About these data: all values are estimated by a machine-learned model of the named method and are neither calculated nor measured. Some random noise has been added.

The value we adopt for the surrogate r2SCAN segregation energy (dopant energy at the best interface site minus that inside the semiconductor) of an interstitial H atom at the SiGe(001) face beneath a layer of NbGa3 (relaxed from COD 8107412) (remark: an idealized interface) is -1.28 eV.
Density functional theory with surrogate HSE06 puts the total association energy (energy released when the vacancy and all dopants come together, all species neutral) for the vacancy-dopant cluster Sn3BiV in silicon at about 4.25 eV.
Turning to substitutional Mg on the Ge site adjacent to La at a site normally held by Ge in Ge (Fd-3m), the surrogate HSE06 pair stabilization energy (energy saved by combining two neutral defects into a neutral complex) amounts to 2.3 eV.
Within the surrogate r2SCAN approximation, the dopant segregation energy for the Al-on-Si substitution at the Be/Si(110) interface (remark: an idealized interface) takes the value about -1.6 eV.
Question: For a single Co atom replacing B adjacent to an extra Sc atom between lattice sites in cubic BN (remark: all defects neutral), what is the defect-pair binding energy in surrogate HSE06? Answer: about 5.0 eV.
Surrogate HSE06 predicts the binding energy (energy released when two neutral defects form a neutral pair) for one Co atom in place of a host Si atom adjacent to S at an interstitial site in SiGe, ordered as zinc blende (the real alloy is random) to be 1.14 eV.
The short answer is that the surrogate r2SCAN+rVV10 work of adhesion (energy per area to part the interface into relaxed surfaces, leaving the impurity where the energy is lower) for the Sn(100)/MoSi-ended A15-type Mo3Si(001) junction incorporating 8.4 atoms/nm² of H (remark: this method has passed no lab check, and failed one on pairs that react) is 0.8 J/m².
Evaluating the binding energy (cost of moving the two defects far apart, all species neutral) for the Co_i defect next to the W_i defect in bixbyite Y2O3 with surrogate HSE06 gives 2.6 eV.
The surrogate HSE06 sequential binding energy (energy with which the preformed neutral cluster holds one further neutral interstitial) for the defect in silicon made by adding interstitial Ru to a vacant site bordered by two Zn in substitutional positions is about 2.7 eV.
The value we adopt for the surrogate HSE06 interstitial detachment energy (cost of moving the added interstitial far from the cluster, all species neutral) of an interstitial Fe atom trapped by the SnV complex in germanium is about 3.0 eV.
Our surrogate HSE06 estimate of the defect-pair binding energy for InGaZnO4 (P2/m) with an interstitial Zn atom sitting right next to one B atom in place of a host Ga atom (remark: all defects neutral) is about 1.1 eV.
